These calculated values have been blurred a little, so none is exact

{"formula": "rhombohedral LaAlO3", "case": "Ca_La-Ca_La pair", "xc": "approximate HSE06", "energy of the +1/0 transition above the valence band top [eV]": 0.04}
{"formula": "2H-AlN", "case": "complex of Mg on the Al site and substitutional Zr on the Al sublattice", "xc": "approximate HSE06", "ε(+1/0) above the valence band maximum [eV]": -0.03}
{"formula": "alpha-Al2O3", "sg": "R-3c", "case": "nearest-neighbor pair of zinc in place of one aluminum atom and gallium on the aluminum site", "xc": "approximate HSE06", "0/-1 thermodynamic level (from VBM) [eV]": 0.61}
{"formula": "cubic Sc2O3", "sg": "Ia-3", "case": "vacancy of Sc next to interstitial H", "xc": "approximate HSE06", "remark": "the host may rearrange around v_Sc–H_i(+1)", "ε(+1/0) above the valence band maximum [eV]": 1.6}
{"formula": "monoclinic ZrO2", "case": "Ca_Zr substitutional defect and H at an interstitial site on neighbouring sites", "xc": "approximate HSE06", "-1/-3 ionization level above the VBM [eV]": 4.3}
{"formula": "β-Ga2O3", "case": "Al_Ga-Ca_Ga complex", "xc": "approximate HSE06", "transition level for 0/-1 relative to the VBM [eV]": 0.42}
{"formula": "cubic Y2O3", "sg": "Ia-3", "case": "single N atom replacing O and a vacancy left by a missing Y atom on neighbouring sites", "xc": "approximate HSE06", "transition level above valence band (+4/+2) [eV]": 1.19}
{"formula": "bulk hexagonal BN", "case": "N_B-O_N complex", "xc": "approximate HSE06", "0/-1 thermodynamic level (from VBM) [eV]": 4.46}
{"formula": "β-Si3N4", "case": "nearest-neighbour pair of Ge occupying one Si site and a vacancy on the Si sublattice", "xc": "approximate HSE06", "remark": "Ge_Si–v_Si can rearrange into a lower defect", "thermodynamic 0/-1 level above the valence band [eV]": 0.91}
{"formula": "bixbyite In2O3", "sg": "Ia-3", "case": "missing O atom beside Mg at an In site", "xc": "approximate HSE06", "transition level for +2/+1 relative to the VBM [eV]": -0.19}
{"formula": "quartz (SiO2)", "sg": "P3221", "case": "nearest-neighbour pair of P on the Si sublattice and substitutional P on the Si site", "xc": "approximate HSE06", "remark": "the host may rearrange around P_Si–P_Si(0); the host may rearrange around P_Si–P_Si(-2)", "0/-2 level relative to the VBM [eV]": 6.6}
{"formula": "germanium", "case": "N_Ge substitution", "xc": "approximate HSE06", "+1/0 charge-state transition energy above the VBM [eV]": -0.55}